ML estimates for real and hypothetical materials:

[ML-r²SCAN with HSE06 band edges] strontium sulfate (Pnma), N substitutional on O (NO) (remark: further charges may be stable): transition level ε(+/0) measured from the VBM = 1.70 eV
[ML-r²SCAN+rVV10 with HSE06 band edges] K1 Lu1 P1 S3 (C2/m), S monovacancy (VS) (remark: further charges may be stable): transition level ε(+/0) measured from the VBM = 0.77 eV
[ML-HSE06] BaSe3 (P-421m), F on Se's site (remark: further charges may be stable): transition level ε(+/0) measured from the VBM = 0.43 eV
[ML-HSE06] Cs4 H10 Mg3 (Cmce), Ni substitutional on Mg (NiMg) (remark: further charges may be stable): transition level ε(+/0) measured from the VBM = 1.55 eV
[ML-DD-RSH-CAM] Co2 Sn1 Te1 Ti2 (I4̄2d), Sb substitutional on Sn (SbSn) (remark: further charges may be stable): transition level ε(+/0) measured from the VBM = 1.24 eV
[ML-DD-RSH-CAM] CaF2 (Pnma), O on F's site (remark: further charges may be stable): transition level ε(+/0) measured from the VBM = 4.05 eV
[ML-r²SCAN+rVV10 with HSE06 band edges] K3Ca8Mg4As6P3 (R-3m), interstitial K (remark: further charges may be stable): transition level ε(+/0) measured from the VBM = 1.94 eV
[ML-HSE06] CoTeO3 (Pbca), Cl on O's site (remark: further charges may be stable): transition level ε(+/0) measured from the VBM = 2.46 eV
[ML-r²SCAN with HSE06 band edges] Mg1 O4 Sr1 Ti1 (Pm), O self-interstitial (Oᵢ) (remark: further charges may be stable): transition level ε(+/0) measured from the VBM = 0.93 eV
[ML-HSE06] perovskite yttrium scandate, Ni substitutional on Sc (NiSc) (remark: further charges may be stable): transition level ε(+/0) measured from the VBM = 1.10 eV
[ML-r²SCAN with HSE06 band edges] BeGeN2 (I-42d), Mn on Ge's site (remark: further charges may be stable): transition level ε(+/0) measured from the VBM = 1.68 eV
[ML-r²SCAN with HSE06 band edges] Cd1 Cu1 F4 (P4̄2c), H in an interstitial position (Hᵢ) (remark: further charges may be stable): transition level ε(+/0) measured from the VBM = 3.28 eV
[ML-r²SCAN+rVV10 with HSE06 band edges] LiBiGe3Te5 (Cm), Te on Li's site (remark: further charges may be stable): transition level ε(+/0) measured from the VBM = 0.66 eV
[ML-HSE06] F1 Ho1 Se1 (P6₃/mmc), F monovacancy (VF) (remark: further charges may be stable; 4f levels left out): transition level ε(+/0) measured from the VBM = 2.72 eV
[ML-r²SCAN with HSE06 band edges] As1 Mg1 P1 Si1 (I2₁2₁2₁), Al substitutional on Mg (AlMg) (remark: further charges may be stable): transition level ε(+/0) measured from the VBM = 1.81 eV
[ML-HSE06] Sc3Al5O12 (Ia-3d), interstitial Sc (remark: further charges may be stable): transition level ε(+/0) measured from the VBM = 5.78 eV
[ML-r²SCAN with HSE06 band edges] SnTiO4 (I41/a), O vacancy (remark: further charges may be stable): transition level ε(+/0) measured from the VBM = 3.28 eV
[ML-HSE06] PuCoSb (F-43m), Pd on Sb's site (remark: further charges may be stable): transition level ε(+/0) measured from the VBM = 0.26 eV
[ML-HSE06] NaRhP2O7 (P21/c), interstitial P (remark: further charges may be stable): transition level ε(+/0) measured from the VBM = 2.14 eV
[ML-r²SCAN with HSE06 band edges] barium oxide (Fm3̄m), F substitutional on O (FO) (remark: further charges may be stable): transition level ε(+/0) measured from the VBM = 3.34 eV
[ML-HSE06] BaTiN2 (P4/nmm), interstitial Ti (remark: further charges may be stable): transition level ε(+/0) measured from the VBM = 1.89 eV
[ML-HSE06] B5 Na1 O9 Pb1 (P2₁/c), Cu substitutional on O (CuO) (remark: further charges may be stable): transition level ε(+/0) measured from the VBM = 3.39 eV
[ML-HSE06] Mg2 N3 V1 (Cmc2₁), Dy substitutional on Mg (Dy_Mg) (remark: further charges may be stable; 4f levels left out): transition level ε(+/0) measured from the VBM = 2.53 eV
[ML-r²SCAN with HSE06 band edges] N1 Na1 O1 (P2₁/c), C substitutional on O (CO) (remark: further charges may be stable): transition level ε(+/0) measured from the VBM = 1.38 eV
[ML-r²SCAN with HSE06 band edges] Bi2 O6 S1 (C2/c), N substitutional on O (NO) (remark: further charges may be stable): transition level ε(+/0) measured from the VBM = 0.44 eV
[ML-r²SCAN+rVV10 with HSE06 band edges] strontium selenide (Fm3̄m), Co substitutional on Se (CoSe) (remark: further charges may be stable): transition level ε(+/0) measured from the VBM = 1.29 eV
[ML-r²SCAN+rVV10 with HSE06 band edges] CdZn3S4 (P-4m2), S on Zn's site (remark: further charges may be stable): transition level ε(+/0) measured from the VBM = 0.66 eV
[ML-r²SCAN+rVV10 with HSE06 band edges] Ag2ZnTiTe4 (I-42m), Sr on Ag's site (remark: further charges may be stable): transition level ε(+/0) measured from the VBM = 0.88 eV
[ML-r²SCAN+rVV10 with HSE06 band edges] Cd3 Hg1 Se4 (P4̄3m), Se-on-Cd antisite defect (SeCd) (remark: further charges may be stable): transition level ε(+/0) measured from the VBM = 0.45 eV
[ML-DD-RSH-CAM] SbAsO3 (P21/c), interstitial Y (remark: further charges may be stable): transition level ε(+/0) measured from the VBM = 3.79 eV
[ML-r²SCAN with HSE06 band edges] Ga1 S6 Y3 (Cmc2₁), Si substitutional on Ga (SiGa) (remark: further charges may be stable): transition level ε(+/0) measured from the VBM = 2.77 eV
[ML-r²SCAN with HSE06 band edges] Sr2GaNbO6 (I4/m), Pr on Sr's site (remark: further charges may be stable; 4f levels left out): transition level ε(+/0) measured from the VBM = 4.26 eV